Machine-learning estimates, not calculations

[surrogate r2SCAN+rVV10] monoclinic ScAl₃N₄ (010) [wurtzite (11-20)] grown on orthorhombic Ag₂SO₄ (001): work of separation = 1.45 J/m²
[surrogate r2SCAN+rVV10] hexagonal Pd₂Ge (101̄0) grown on monoclinic TaON (111) (remark: this method failed a lab check: work of separation): work of separation = 1.56 J/m²
[surrogate r2SCAN+rVV10] trigonal Sb₂Te (0001) grown on tetragonal MoO₂ (101): work of separation = 0.75 J/m²
[surrogate r2SCAN+rVV10] tetragonal Ti₅Si₄ (001) grown on cubic TiIr₃ (111): work of separation = 4.38 J/m²
[surrogate r2SCAN+rVV10] orthorhombic CuTe (001) grown on B1 KF (100) (remark: this method failed a lab check: work of separation): work of separation = 0.19 J/m²
[surrogate r2SCAN+rVV10] B1 NdSb (100) grown on hexagonal BN (0001) (remark: this method failed a lab check: work of separation): work of separation = 0.26 J/m²
[surrogate r2SCAN+rVV10] tetragonal Ag₂BaGeS₄ (001) grown on scheelite HfGeO₄ (001): work of separation = 0.5 J/m²
[surrogate r2SCAN+rVV10] P4/mmm TiAl(110) on Pnma Ru2Si(001): work of separation = 4.08 J/m²
[surrogate r2SCAN+rVV10] hexagonal ScB₂ (0001) grown on tetragonal HgCdTe₂ (001) [zincblende (100)] (remark: this method failed a lab check: work of separation): work of separation = 2.17 J/m²
[surrogate r2SCAN+rVV10] cubic VN (100) grown on orthorhombic Sr₃P₄ (100) (remark: this method failed a lab check: work of separation): work of separation = 0.83 J/m²
[surrogate r2SCAN+rVV10] face-centered cubic Rh (111) grown on rhombohedral AgScO₂ (011̄2) (remark: this method failed a lab check: work of separation): work of separation = 1.63 J/m²
[surrogate r2SCAN+rVV10] cubic YIr₂ (110) grown on orthorhombic Gd₃GaO₆ (110) (remark: this method failed a lab check: work of separation): work of separation = 2.05 J/m²
[surrogate r2SCAN+rVV10] orthorhombic InSbS₃ (001) grown on ε-GaSe (0001): work of separation = 0.2 J/m²
[surrogate r2SCAN+rVV10] cubic CoSi₂ (110) grown on tetragonal Cr₅B₃ (101): work of separation = 4.47 J/m²
[surrogate r2SCAN+rVV10] tetragonal PrOI (001) grown on tetragonal InGaAs₂ (100) [zincblende (110)]: work of separation = 0.24 J/m²
[surrogate r2SCAN+rVV10] rutile-type RuO₂ (101) grown on hexagonal AuSn (0001): work of separation = 1.41 J/m²